Estimates, from a fitted model

# ML-estimated c-axis lattice constant [ångströms]; ML-estimated rigidity [gigapascals]; ML-estimated highest optical phonon frequency [cm⁻¹]
tetragonal Ba$_2$MoO$_4$ (I4/mmm, no. 139) | 13.99 58 599
rhombohedral LiNb$_{0.95}$Ta$_{0.05}$Sc$_{0.0165}$O$_3$ (R3c, no. 161) | 14.98 63 874
hexagonal C$_3$Pt$_2$Zr (P6/mmm, no. 191) | 5.57 77 1041
rhombohedral Cr$_2$K$_2$S$_9$ (R3, no. 146) | 11.31 11.2 508
tetragonal CsMg$_2$NaO$_3$ (P4$_2$/mnm, no. 136) | 8.14 36.1 649
tetragonal EuH$_3$CTeO$_7$ (P4$_1$, no. 76) | 8.19 24.8 2374
rhombohedral Bi$_4$Fe$_3$O$_{12}$Sm (R32, no. 155) | 11.40 41.7 660
hexagonal Al$_{0.78}$Ga$_{0.22}$N (P6$_3$mc, no. 186) | 7.01 124 785
tetragonal Pb$_{0.4}$Ca$_{0.3}$Sr$_{0.3}$Mo$_{0.4}$Se$_{0.6}$O$_4$ (I4$_1$/a, no. 88) | 15.37 30.5 916
tetragonal Ba$_4$ORbRe$_3$ (I4/mcm, no. 140) | 9.26 11.7 350
trigonal BaGe$_4$Sb$_4$Yb (P$\bar{3}$m1, no. 164) | 11.07 26.4 222
Ba3H2Se2O10 (P43212) | 11.85 21.7 1802
tetragonal CuEu$_2$Ge$_2$OSe$_6$ (P$\bar{4}$2$_1$m, no. 113) | 7.55 21.1 457
hexagonal NSbW$_2$ (P6$_3$/mmc, no. 194) | 10.28 69 640
hexagonal CMg$_3$Na$_2$O$_{11}$P$_2$ (P6$_3$/m, no. 176) | 6.79 46.4 1519
Ni2PrClO3 (P4/nmm) | 9.99 45.6 662
tetragonal P$_2$SiTa$_4$ (I4/mcm, no. 140) | 6.50 119 501
La10V5Cl4 (I4/mcm) | 11.06 18.5 268
Ga3Ni (P42/mnm) | 7.20 54 284
tetragonal Cs$_2$O$_2$Zn (I4/mmm, no. 139) | 11.67 12.6 588
hexagonal Ca$_3$GaLi$_3$P$_4$ (P6$_3$mc, no. 186) | 6.89 36.0 430
tetragonal Ti$_{0.95}$Mn$_{0.05}$O$_2$ (I4$_1$/amd, no. 141) | 9.32 70 719
Mn4CoSiB2 (I4/mcm) | 9.59 112 586
trigonal Cl$_6$Na$_2$Tc (P$\bar{3}$m1, no. 164) | 10.65 7.7 356
NdScPt (I4/mmm) | 5.92 25.2 216
CeTa2Co2 (I4/mmm) | 8.97 44.4 275
rhombohedral CaCu$_2$Ga (R$\bar{3}$m, no. 166) | 14.10 30.6 247
BaY(CoO3)2 (P4/mmm) | 7.51 75 627
hexagonal Au$_6$Se$_5$Tl$_4$ (P$\bar{6}$2c, no. 190) | 8.09 9.2 214
hexagonal PdSiY (P$\bar{6}$2m, no. 189) | 4.292 60 316
trigonal Ca$_2$MgS$_8$Si$_2$Sr (P$\bar{3}$, no. 147) | 7.63 24.7 553
hexagonal Ca$_3$P$_3$Pr (P6$_3$/mmc, no. 194) | 15.31 35.7 313